Properties predicted by machine learning for possibly hypothetical materials (not simulated directly)

We ran ML-r2SCAN+rVV10 with HSE06 band edges on an Ag2F(01-11)/K2PdCl4(001) stack (remark: this method failed a lab check) and found that its Schottky barrier to the conduction band is 1.02 eV.

When a Pd4S(001)/monoclinic HfO2(10-1) stack, coincidence cell 2 is calculated with ML-r2SCAN+rVV10 with HSE06 band edges (remark: this method failed a lab check), the Schottky barrier to the conduction band is 2.64 eV.

When a SrSn2As2(0001)/SrAgP(10-10) stack is calculated with ML-r2SCAN+rVV10 with HSE06 band edges (remark: this method failed a lab check), the Schottky barrier to the conduction band is 0.87 eV.

We ran ML-r2SCAN+rVV10 with HSE06 band edges on a Cu3Al(100)/InAs(111)A stack (remark: this method failed a lab check) and found that its Schottky barrier to the conduction band is -0.12 eV.

When a ZrSi(010)/cubic CdS(100) stack is calculated with ML-r2SCAN+rVV10 with HSE06 band edges (remark: this method failed a lab check), the Schottky barrier to the conduction band is 0.55 eV.

When Pm-3m Ti3InN(100) on Fm-3m CaS(100) is calculated with ML-r2SCAN+rVV10 with HSE06 band edges (remark: this method failed a lab check), the Schottky barrier to the conduction band is 0.44 eV.

We ran ML-r2SCAN+rVV10 with HSE06 band edges on a fcc Co(110)/InGa3N4(010) [wurtzite (11-20)] stack (remark: this method failed a lab check) and found that its Schottky barrier to the conduction band is 0.42 eV.

We ran ML-r2SCAN+rVV10 with HSE06 band edges on Pm-3m PrHg(110) on R-3m Sb2Te3(0001) (remark: this method failed a lab check; 4f levels left out) and found that its Schottky barrier to the conduction band is -0.23 eV.

When a NiGe(101)/KSmS2(10-14) stack, coincidence cell 2 is calculated with ML-r2SCAN+rVV10 with HSE06 band edges (remark: this method failed a lab check; 4f levels left out), the Schottky barrier to the conduction band is 0.96 eV.

We ran ML-r2SCAN+rVV10 with HSE06 band edges on a Nb3Te(110)/Mg3P2(110) stack (remark: this method failed a lab check) and found that its Schottky barrier to the conduction band is 0.30 eV.

We ran ML-r2SCAN+rVV10 with HSE06 band edges on a Cu(110)/BeTe(111)A stack, coincidence cell 4 (remark: this method failed a lab check) and found that its Schottky barrier to the conduction band is 1.49 eV.

We ran ML-r2SCAN+rVV10 with HSE06 band edges on Pnma Ir3Si4(100) on P4/nmm BaHI(001) (remark: this method failed a lab check) and found that its Schottky barrier to the conduction band is 1.56 eV.

When an Y4C5(100)/ZnSe(110) stack is calculated with ML-r2SCAN+rVV10 with HSE06 band edges (remark: this method failed a lab check), the Schottky barrier to the conduction band is 0.59 eV.

When a HfGe2(010)/hexagonal MoTe2(0001) stack is calculated with ML-r2SCAN+rVV10 with HSE06 band edges (remark: this method failed a lab check), the Schottky barrier to the conduction band is 0.26 eV.

When a TiH2(101)/Ag2O(100) stack is calculated with ML-r2SCAN+rVV10 with HSE06 band edges (remark: this method failed a lab check), the Schottky barrier to the conduction band is -0.02 eV.

We ran ML-r2SCAN+rVV10 with HSE06 band edges on a ScGe(001)/Ca4P2O(001) stack (remark: this method failed a lab check) and found that its Schottky barrier to the conduction band is 0.55 eV.

When a TiW(110) [bcc (110)]/Te3SeO8(001) stack is calculated with ML-r2SCAN+rVV10 with HSE06 band edges (remark: this method failed a lab check), the Schottky barrier to the conduction band is 1.52 eV.

When a TiAl3(112)/LuNbO4(110) stack is calculated with ML-r2SCAN+rVV10 with HSE06 band edges (remark: this method failed a lab check), the Schottky barrier to the conduction band is 1.15 eV.

We ran ML-r2SCAN+rVV10 with HSE06 band edges on a CrO2(100)/Gd2O3(110) stack (remark: this method failed a lab check; 4f levels left out) and found that its Schottky barrier to the conduction band is 3.46 eV.

We ran ML-r2SCAN+rVV10 with HSE06 band edges on a RuO2(110)/MgSb2O6(100) stack, coincidence cell 2 (remark: this method failed a lab check) and found that its Schottky barrier to the conduction band is 0.72 eV.

When a Mo3Ge(110)/BiFeO3(11-20) stack is calculated with ML-r2SCAN+rVV10 with HSE06 band edges (remark: this method failed a lab check), the Schottky barrier to the conduction band is 1.19 eV.

When Pm-3m SrTl(111) on P212121 BaSiO3(001), fit 2 is calculated with ML-r2SCAN+rVV10 with HSE06 band edges (remark: this method failed a lab check), the Schottky barrier to the conduction band is 1.31 eV.

When a TaB(001)/rhombohedral Al2O3(01-12) stack is calculated with ML-r2SCAN+rVV10 with HSE06 band edges (remark: this method failed a lab check), the Schottky barrier to the conduction band is 3.46 eV.

We ran ML-r2SCAN+rVV10 with HSE06 band edges on a ScGe(001)/MnTiO3(0001) stack (remark: this method failed a lab check) and found that its Schottky barrier to the conduction band is 0.77 eV.